crystal; method; remark; work of separation [J/m²]
Im-3m Na(100) on I4/mcm TlInTe2(100); ML-r2SCAN+rVV10; this method failed a lab check; 0.72
trigonal Cs2PtC2(10-10)/1T-PtTe2(0001) junction; ML-r2SCAN+rVV10; this method failed a lab check; 0.39
fcc Cu(111)/Ruddlesden-Popper Ba2ZrS4(001) junction; ML-r2SCAN+rVV10; this method failed a lab check; 1.07
P213 CoSi(100) on Pnma GdAlO3(110); ML-r2SCAN+rVV10; this method failed a lab check; 1.39
Pm-3m YPd3(110) on Pm-3m TaIr3(100), fit 3; ML-r2SCAN+rVV10; this method failed a lab check; 4.67
orthorhombic HfTe5(010)/orthorhombic Sr3GeO(010) junction; ML-r2SCAN+rVV10; this method failed a lab check; 0.87
C2/m BiS2(10-1) on Fm-3m LiI(100); ML-r2SCAN+rVV10; this method failed a lab check; 0.35
I41/a SrZnF4(112) on Pm-3m FeCo(110); ML-r2SCAN+rVV10; this method failed a lab check; 1.33
trigonal BaMg2As2(0001)/rock-salt GdSb(100) junction; ML-r2SCAN+rVV10; this method failed a lab check; 0.91
half-Heusler HoNiSb(110)/cubic Cs2SnCl6(110) junction; ML-r2SCAN+rVV10; this method failed a lab check; 1.07
tetragonal ZnF2(100)/cubic PbSe(110) junction; ML-r2SCAN+rVV10; this method failed a lab check; 0.52
fcc Al(100)/γ′-Cu3Al(001) junction; ML-r2SCAN+rVV10; this method failed a lab check; 2.71
cubic SrS(100)/cubic BaO(100) junction; ML-r2SCAN+rVV10; this method failed a lab check; 0.54
orthorhombic GeS(100)/orthorhombic CsS(101) junction; ML-r2SCAN+rVV10; this method failed a lab check; 0.27
I-42d ZnGeP2(100) on P63/mcm Zr5Al3C(0001); ML-r2SCAN+rVV10; this method failed a lab check; 2.96
rhombohedral Sr2NI(0001)/hexagonal Ta5N6(0001) junction; ML-r2SCAN+rVV10; this method failed a lab check; 0.81
perovskite CaSnO3(001)/pyrochlore Lu2Sn2O7(110) junction; ML-r2SCAN+rVV10; this method failed a lab check; 1.31
Pnma Sr3SiO(100) on Pmn21 Cu2HgSiS4(110); ML-r2SCAN+rVV10; this method failed a lab check; 1.61
I4/mmm TiAl3(101) on P4/nmm BaHBr(001); ML-r2SCAN+rVV10; this method failed a lab check; 0.49
Fm-3m CaF2(110) on R-3c LaGaO3(10-14); ML-r2SCAN+rVV10; this method failed a lab check; 1.06
cubic Ge(110)/rhombohedral RbNdO2(10-14) junction; ML-r2SCAN+rVV10; this method failed a lab check; 0.71
Fm-3m Pt(111) on P-421m AgYTe2(100); ML-r2SCAN+rVV10; this method failed a lab check; 2.09
hexagonal VB2(10-11)/orthorhombic Si2N2O(110) junction; ML-r2SCAN+rVV10; this method failed a lab check; 1.69
Fm-3m HoS(100) on Fddd TiSi2(001), fit 2; ML-r2SCAN+rVV10; this method failed a lab check; 1.67
cubic RbCl(100)/rhombohedral CdCN2(01-12) junction; ML-r2SCAN+rVV10; this method failed a lab check; 0.34
cubic NaBr(100)/defect chalcopyrite ZnAl2Se4(001) junction, fit 4; ML-r2SCAN+rVV10; this method failed a lab check; 0.44
Fd-3m TiW(111) [bcc (111)] on Ia-3 La2O3(110); ML-r2SCAN+rVV10; this method failed a lab check; 2.37
R-3c Al2O3(01-12) on I4/mcm KN3(001); ML-r2SCAN+rVV10; this method failed a lab check; 0.83
P63/mmc Ti2AlN(0001) on Fm-3m LiCl(100); ML-r2SCAN+rVV10; this method failed a lab check; 0.61
P63mc GaN(11-20) on Fm-3m Tl2PtCl6(100); ML-r2SCAN+rVV10; this method failed a lab check; 0.33
tetragonal SnO2(100)/rhombohedral TlBiS2(10-14) junction; ML-r2SCAN+rVV10; this method failed a lab check; 0.68
I-43d Sc4C3(110) on Pnma Ca2GeO4(100); ML-r2SCAN+rVV10; this method failed a lab check; 1.83